# Neural-network predictions for possibly hypothetical materials

Calculations on Ir3Nb11Ta2Mg2 (Pmm2, no. 25) with ML-r2SCAN yield an energy of formation of -0.26 eV/atom.

Calculations on ordered Mg0.5Cd0.5GeP2 (Cm, no. 8) with ML-r2SCAN+rVV10 yield an energy of formation of -0.23 eV/atom.

Calculations on stannous metaphosphate (P2_1/m, no. 11) with ML-r2SCAN yield an energy of formation of -2.12 eV/atom.

With ML-r2SCAN0, we obtain for BeKH3 (P2_1/c, no. 14) an energy of formation of -0.30 eV/atom.